orthorhombic Ca2Au4Mg5 in No. 69
functional: ML-r²SCAN
compression modulus: 57 GPa

orthorhombic TcAl6 in No. 63
functional: ML-r²SCAN
mean linear CTE at 300 K: 11 10⁻⁶/K

orthorhombic Ba3Ga2Ag2O5Te2 in No. 63
functional: ML-r2SCAN+rVV10
predicted electronic band gap: 1.3 eV

amorphous silicon aluminum boron oxide (Si0.66Al0.3B0.04O1.83)
functional: ML-r2SCAN+rVV10
remark: a learned potential made the glass
formation energy relative to the pure elements: -3.0 eV per atom